Calculated results with some random noise added

β-Ga2O3 in C2/m, F on O's site next to a vacancy of Ga | approximate HSE | transition level below conduction band (0/-1) 3.39 eV
hafnon (hafnium silicate), oxygen–hafnium divacancy (VO–VHf) | approximate HSE (remark: the host may rearrange around v_Hf–v_O(+3); v_Hf–v_O(+3) may not be converged; the host may rearrange around v_Hf–v_O(+2)) | transition level below conduction band (+3/+2) 6.38 eV
HfZrO4 in Pc, vacancy of O next to a vacancy of Zr, an ordered alloy | approximate HSE | transition level below conduction band (-3/-4) 0.09 eV
zircon-type ZrSiO4, interstitial hydrogen atom neighboring the oxygen vacancy (H_i–V_O) | approximate HSE | transition level below conduction band (-2/-3) 0.4 eV
alpha-alumina in R-3c, #167, oxygen vacancy neighboring substitutional chlorine on the oxygen site (VO–ClO) | approximate HSE | transition level below conduction band (+1/0) 1.54 eV
cubic diamond (carbon), substitutional sulfur impurity neighboring a substitutional sulfur impurity (SC–SC) | approximate HSE | transition level below conduction band (-1/-2) 0.16 eV
c-silicon, indium-vacancy complex (VSi–InSi) | approximate HSE | transition level below conduction band (-1/-2) -0.61 eV